Machine-learning estimates, not calculations

| compound | space group | case | theory | result |
|---|---|---|---|---|
| 4H-SiC | - | nearest-neighbor pair of a Zn atom occupying a Si site and C substituting for Si | estimated HSE06 | binding energy (positive if they attract) (C_Si(0) + Zn_Si(-2) → C_Si–Zn_Si(-2)) 0.08 eV |
| beta-Ga2O3 | - | W on the Ga site beside S substituting for O | estimated HSE06 | energy lowering upon pairing, S_O(0) + W_Ga(+3) → S_O–W_Ga(+3) -0.11 eV |
| monoclinic HfO2 | P21/c | Lu in place of one Hf atom next to a Mg atom occupying a Hf site | estimated HSE06 | equilibrium binding energy at the host's own trapped hole's level 0.64 eV |
| wurtzite GaN | P63mc | Hf in place of one Ga atom paired with Zn in place of one Ga atom | surrogate HSE06 | pair binding energy at total charge 0 0.57 eV |
| β-Si3N4 | - | barium atom occupying a silicon site next to an Y_Si substitution | surrogate HSE06 | binding energy with the Fermi level at the conduction band's bottom -0.55 eV |
| Hf0.5Zr0.5O2 in hafnia's polar orthorhombic form, with Hf and Zr in alternate (001) planes | - | interstitial Co directly beside the K-on-Hf substitution | ML-HSE06 | energy released by the reaction K_Hf(-3) + Co_i(0) → K_Hf–Co_i(-3) 0.48 eV |
| zinc-blende GaAs | - | Ba at a site normally held by Ga next to the Sn_Ga substitutional defect | estimated HSE06 | binding energy evaluated at the valence band's top -0.1 eV |
| α-quartz SiO2 | - | B substituting for Si immediately neighbouring one Fe atom in an interstitial position | ML-HSE06 | binding energy (positive if they attract) (B_Si(-1) + Fe_i(0) → B_Si–Fe_i(-1)) 0.31 eV |
| sapphire (Al2O3) | - | Cu at an interstitial site and substitutional P on the O site side by side | surrogate HSE06 | energy lowering upon pairing, P_O(+1) + Cu_i(+2) → P_O–Cu_i(+3) 0.17 eV |
| wurtzite AlN | - | complex of C on the N sublattice and substitutional Lu on the Al site at nearest-neighbour separation | estimated HSE06 | binding energy (positive if they attract) (C_N(+4) + Lu_Al(0) → C_N–Lu_Al(+4)) 1.17 eV |